Values estimated by a neural network for possibly hypothetical materials (not calculations).

(PS2)B2F7 (C2) | ML-r²SCAN+rVV10 | ΔH_f: -2.32 eV/atom